Neural-network predictions for real and hypothetical materials:

non-crystalline Ga-Y-O (cation ratio Ga:Y = 70:30) was studied in ML-r2SCAN (remark: a learned potential made the glass), where its predicted band gap (tail states included) equals 3.51 eV.
Within ML-r2SCAN, non-crystalline silicon lanthanum magnesium titanium oxide (Si0.86La0.06Mg0.05Ti0.03O1.92) (remark: a learned potential made the glass) is found to have a predicted band gap (tail states included) of 3.76 eV.
Within ML-HSE06, amorphous Al58Si42 oxide (remark: a learned potential made the glass) is found to have a predicted band gap (tail states included) of 5.63 eV.
Within ML-r2SCAN, amorphous Si78La22 oxide (remark: a learned potential made the glass) is found to have a predicted band gap (tail states included) of 4.52 eV.
Within ML-HSE06, non-crystalline Se-As-Sb (35 at.% As and 17 at.% Sb, balance Se) (remark: a learned potential made the glass) is found to have a predicted band gap (tail states excluded) of 1.92 eV.
non-crystalline Se-As-S (42 at.% As and 13 at.% S, balance Se) was studied in ML-r2SCAN+D3 (remark: a learned potential made the glass), where its predicted band gap (tail states excluded) equals 1.73 eV.
amorphous Si90Ti10 oxynitride with 12% N was studied in ML-HSE06 (remark: a learned potential made the glass), where its predicted band gap (tail states included) equals 3.69 eV.
Within ML-r2SCAN, non-crystalline lanthanum aluminum silicon oxide (Al/(La+Al+Si) = 0.32, Si/(La+Al+Si) = 0.25) (remark: a learned potential made the glass) is found to have a predicted band gap (tail states included) of 4.34 eV.
Within ML-r2SCAN, amorphous Mg57Sb43 oxynitride with 10% N (remark: a learned potential made the glass) is found to have a predicted band gap (tail states included) of 2.59 eV.
Within ML-HSE06, amorphous Si22Sb15Se45Te18 (remark: a learned potential made the glass) is found to have a predicted band gap (tail states excluded) of 2.22 eV.
Within ML-r2SCAN, non-crystalline SiSrTaON (18.7 at.% Si, 13.2 at.% Sr, 7 at.% Ta, 47 at.% O and 14 at.% N) (remark: a learned potential made the glass) is found to have a predicted band gap (tail states included) of 3.07 eV.
non-crystalline silicon aluminum scandium tantalum oxide (Al/(Si+Al+Sc+Ta) = 0.26, Sc/(Si+Al+Sc+Ta) = 0.13, Ta/(Si+Al+Sc+Ta) = 0.12) was studied in ML-HSE06 (remark: a learned potential made the glass), where its predicted band gap (tail states included) equals 5.34 eV.
amorphous Si56La35Sc9 oxynitride with 22% N was studied in ML-HSE06 (remark: a learned potential made the glass), where its predicted band gap (tail states included) equals 4.50 eV.
non-crystalline Se-Si-Ge (22 at.% Si and 15 at.% Ge, balance Se) was studied in ML-HSE06 (remark: a learned potential made the glass), where its predicted band gap (tail states excluded) equals 2.56 eV.
Within ML-HSE06, amorphous Y37Si34Al29 oxide (remark: a learned potential made the glass) is found to have a predicted band gap (tail states included) of 5.59 eV.
non-crystalline silicon strontium oxide (Si0.76Sr0.24O1.76) was studied in ML-r2SCAN (remark: a learned potential made the glass), where its predicted band gap (tail states included) equals 4.32 eV.
non-crystalline silicon magnesium tantalum oxide (Mg/(Si+Mg+Ta) = 0.37, Ta/(Si+Mg+Ta) = 0.09) was studied in ML-HSE06 (remark: a learned potential made the glass), where its predicted band gap (tail states included) equals 5.35 eV.
Within ML-r2SCAN, non-crystalline yttrium titanium tantalum oxide (Ti/(Y+Ti+Ta) = 0.27, Ta/(Y+Ti+Ta) = 0.24) (remark: a learned potential made the glass) is found to have a predicted band gap (tail states included) of 3.46 eV.
Within ML-r2SCAN+D3, amorphous Ga14Se62S24 (remark: a learned potential made the glass) is found to have a predicted band gap (tail states excluded) of 1.38 eV.
non-crystalline silicon aluminum oxide (Al/(Si+Al) = 0.37) was studied in ML-HSE06 (remark: a learned potential made the glass), where its predicted band gap (tail states included) equals 5.86 eV.
amorphous Al11S6Sb14Se69 was studied in ML-r2SCAN+D3 (remark: a learned potential made the glass), where its predicted band gap (tail states excluded) equals 1.27 eV.
non-crystalline silicon aluminum lanthanum oxide (Al/(Si+Al+La) = 0.37, La/(Si+Al+La) = 0.07) was studied in ML-r2SCAN (remark: a learned potential made the glass), where its predicted band gap (tail states included) equals 4.32 eV.
non-crystalline Te-Se-Sb (29 at.% Se and 7 at.% Sb, balance Te) was studied in ML-HSE06 (remark: a learned potential made the glass), where its predicted band gap (tail states excluded) equals 1.23 eV.
non-crystalline tantalum titanium silicon oxide (Ti/(Ta+Ti+Si) = 0.39, Si/(Ta+Ti+Si) = 0.19) was studied in ML-HSE06 (remark: a learned potential made the glass), where its predicted band gap (tail states included) equals 4.31 eV.